Approximate values from a learned model for real and hypothetical materials (not first-principles results)

At the ML-DFT (r2SCAN) level, Fe in the Al matrix (T = 650 K) shows a Gibbs free energy of grain boundary segregation of -0.35 eV.

According to ML-DFT (r2SCAN), the (21-31) surface plane of hexagonal ordered Hf3In0.5Ga1.5Ge (P-6) has a surface energy per unit area of 1.72 J m-2.

At the ML-hybrid DFT (HSE06) level, Sc on S's site in MnSc2S4 (Fd-3m) (remark: further charges may be stable) shows a (0/−) thermodynamic transition level above the valence band edge of 2.39 eV.

At the ML-DFT (r2SCAN) level, the (10-2) surface of Li2ZnSnSeO4F6 (P21/m) (from the bulk band edges) shows an ionization energy of 8.62 eV.